A fitted model's guesses for real and hypothetical materials (not calculations)

We ran ML-r²SCAN on a (21̄0)-oriented surface of triclinic Sm₃Ca₅Ge₆ (No. 1) and found that its surface energy σ is 0.90 J m⁻². We ran ML-r2SCAN+rVV10 on monolayer BiOCl on Au(110) and found that its unrelaxed interfacial cleavage energy is 0.44 J m⁻². When amorphous Si70Ba16B14 oxide is calculated with ML-r²SCAN (remark: a learned potential made the glass), the static dielectric constant is 5.80. When Os(0001) on top of WSi₂(110) is calculated with ML-r2SCAN+rVV10 (remark: this method failed a lab check), the interfacial work of separation is 5.27 J m⁻². We ran ML-r2SCAN with HSE06 band edges on diamond(110) contacted by MgPd (remark: this method failed a lab check) and found that its φBn is 4.04 eV. We ran ML-HSE06 + spin-orbit coupling on the InP–In₀.₃₇₅Al₀.₂₅Ga₀.₃₇₅P₀.₇₅Sb₀.₂₅ heterointerface, strained to InP (001) (remark: this method failed a lab check) and found that its VBO (InP − In₀.₃₇₅Al₀.₂₅Ga₀.₃₇₅P₀.₇₅Sb₀.₂₅) is -0.44 eV. When triclinic ordered Cs₀.₅K₀.₅CrSeS (No. 2) is calculated with ML-r²SCAN (remark: without LO-TO splitting), the highest Γ-point phonon frequency is 348 1/cm. We ran ML-r²SCAN on orthorhombic ZrK₂O₃ (No. 62) and found that its electronic dielectric constant is 2.96.